{"compound": "La₈Lu₂NiB₄Pd₁₇", "space_group": "C2/m, monoclinic", "method": "ML-r²SCAN", "reflectance (650 nm) [%]": 50.2}
{"compound": "LaBaCuAg", "space_group": "F-43m, cubic", "method": "ML-r²SCAN", "interband ε2 (1.5 eV)": 7.8}
{"compound": "Zn₆FeCa", "space_group": "I4/mmm, tetragonal", "method": "ML-r²SCAN", "resistivity times mean free path along best axis [×10⁻¹⁶ Ω m²]": 14.4}
{"compound": "Li₃Ca₂NbN₄", "space_group": "C2/c, monoclinic", "method": "ML-r2SCAN shifted to the HSE06 gap", "predicted onset above band gap [eV]": 0.226}
{"compound": "MgGa₆As₂", "space_group": "P-3m1, trigonal", "method": "ML-r²SCAN", "resistivity times mean free path [×10⁻¹⁶ Ω m²]": 22.5}
{"compound": "Ag5SnAs", "space_group": "P4/mmm", "method": "ML-r²SCAN", "interband ε2 (0.75 eV)": 34.2}
{"compound": "Xe (100) on a PtGeSe (010) substrate", "method": "ML-r2SCAN+rVV10", "interface dipole [eV]": -0.34}
{"compound": "YbAuCl₆", "space_group": "P-1, triclinic", "method": "ML-r2SCAN+rVV10", "elastic constant (C66) [GPa]": 8.0}
{"compound": "Cd₂Sn₂SbP₃", "space_group": "C2, monoclinic", "system": "at 300 K", "method": "ML-r2SCAN+rVV10", "tunnelling percent of conductivity": 0.7}
{"compound": "Ca₃PbSe₄", "space_group": "Pm-3m, cubic", "system": "at 300 K", "method": "ML-r2SCAN+rVV10", "four phonon percent of heat carrying phonons scattering": 18.9}
{"compound": "Se₆₄Ge₂₂Sb₁₄ glass", "method": "ML-r2SCAN+rVV10", "remark": "a learned potential made the glass", "mean coordination": 2.6}
{"compound": "Gd₂Lu₂Ti₂TcO₁₂", "space_group": "Pnma, orthorhombic", "method": "ML-HSE06", "birefringence": 0.045}